Estimated by a model fitted to DFT

Q: What does ML-estimated HSE06 hybrid DFT give for a nearest-neighbor Ba_Zr–N_O pair in m-zirconia (remark: shallow levels aren't counted)?
A: The (0/-) CTL below the CBM is 2.97 eV.

Task: estimate the ML-HSE06 hybrid DFT result for a nearest-neighbor V_Al–N_i pair in 2H-aluminum nitride (remark: shallow levels aren't counted).
Answer: (2-/3-) CTL below the CBM 1.21 eV

Task: estimate the ML-estimated HSE06 hybrid DFT result for a nearest-neighbor S_N–F_i pair in wurtzite gallium nitride (remark: shallow levels aren't counted).
Answer: (2+/0) CTL below the CBM 2.94 eV

Q: What does surrogate HSE06 hybrid DFT give for a nearest-neighbor Be_Al–N_i pair in sapphire (alumina) (remark: shallow levels aren't counted)?
A: The (-/2-) CTL below the CBM is 3.71 eV.